- Gd2OS2 (100) (#129), from the bulk band edges: ML-HSE06 hybrid DFT ionisation energy 5.5 eV
- In3Cu3P30Se3S7 (100) (#12), from the bulk band edges: ML-HSE06 hybrid DFT ionisation energy 5.7 eV
- RbCrO3I (10-1) (#14), from the bulk band edges: ML-r2SCAN meta-GGA ionisation energy 6.7 eV
- CaZn3S4 (101) (#113), from the bulk band edges: ML-HSE06 hybrid DFT ionisation energy 6.3 eV
- CoZnO2 (R-3m), (01-12) surface, from the bulk band edges: ML-HSE06 hybrid DFT ionisation energy 5.8 eV
- SrY2CuO5 (100) (#62), from the bulk band edges: ML-r2SCAN meta-GGA ionisation energy 4.5 eV
- Ag7TaS6 (101) (#8), from the bulk band edges: ML-r2SCAN meta-GGA ionisation energy 5.8 eV
- CsGdS2 (01-15) (#166), from the bulk band edges: ML-r2SCAN+rVV10 ionisation energy 4.5 eV
- AsVO5 (001) (#19), from the bulk band edges: ML-HSE06 hybrid DFT ionisation energy 10.2 eV
- C12H10Cl3O2Sb (111) (#2), from the bulk band edges: ML-HSE06 hybrid DFT ionisation energy 6.6 eV
- BaSr2WO6 (001) (#14), from the bulk band edges: ML-HSE06 hybrid DFT ionisation energy 4.7 eV
- Y2Se2S (101) (#71), from the bulk band edges: ML-r2SCAN+rVV10 ionisation energy 5.6 eV